Approximate values: calculated results with some random noise added.

Estimated ΔE vs. main interface site (N site, GaN atomic layer 4) for O incorporated on the N sublattice at the Al₀.₂₅Ga₀.₇₅N-on-GaN(0001) interface (2.85×10¹⁴ per cm²) (approximate DFT-r2SCAN): 0.0 eV.
Going by approximate DFT-r2SCAN, the E_rel of an interstitial in bulk Si vs. the main interface site for S incorporated on Ge or Si sites at the boundary between the Ge layer and the underlying Si(110) (1.59×10¹⁴ per cm²) should be 0.1 eV.
Within the approximate DFT-HSE06 approximation, the E_rel of an interstitial in bulk Ge vs. the main interface site for Br in an interfacial interstitial site of the Ge-on-Si₀.₂₅Ge₀.₇₅(001) heterostructure (1.59×10¹⁴ per cm²) (remark: the alloy is an ordered stand-in) takes the value 1.71 eV.
Within the approximate DFT-HSE06 approximation, the energy change on moving the impurity from the main interface site to the Ga site in the bulk of Al₀.₂₅Ga₀.₇₅N for Fe replacing Al or Ga at the interface of Al₀.₂₅Ga₀.₇₅N grown on GaN(0001) (2.85×10¹⁴ per cm²) takes the value 0.01 eV.
The approximate DFT-HSE06 data give the energy change on moving the impurity from the main interface site to the Al site in the bulk of Al₀.₂₅Ga₀.₇₅N for Zn replacing Al or Ga at the interface of Al₀.₂₅Ga₀.₇₅N grown on GaN(0001) (2.85×10¹⁴ per cm²) as about 0.04 eV.
Question: For Ge replacing Al or In at the interface of In₀.₅Al₀.₅As grown on InP(001) (1.43×10¹⁴ per cm²), what is the energy change on moving the impurity from the main interface site to the In site in the bulk of InP in approximate DFT-HSE06? Answer: about 0.06 eV.
Next is S in place of Ge or Si at the interface of Si on Si0.75Ge0.25(001) (1.66×10¹⁴ per cm²) (remark: the alloy is an ordered stand-in), where approximate DFT-HSE06 puts the energy difference ΔE (Ge site in the 2nd Si₀.₇₅Ge₀.₂₅ atomic plane minus main interfacial site) at about 0.00 eV.
For Mn in place of Ga or In at the interface of In0.25Ga0.75N on GaN(0001) (2.85×10¹⁴ per cm²) (remark: a nearly equal site gives another shift), approximate DFT-r2SCAN gives the energy to move the dopant from the main interface site to the Ga site in the third atomic layer of GaN as 0.17 eV.
Within the approximate DFT-HSE06 approximation, the energy on the As site in the first atomic layer of GaAs relative to the main interface site for C incorporated on the As sublattice at the Al₀.₅Ga₀.₅As-on-GaAs(001) interface (1.56×10¹⁴ per cm²) takes the value 0.07 eV.
Method: approximate DFT-r2SCAN; property: ΔE (main interface site → interstitial site in bulk InAs); structure: interstitial H at the InAs/GaSb(001) interface (1.33×10¹⁴ per cm²); value: 0.07 eV.
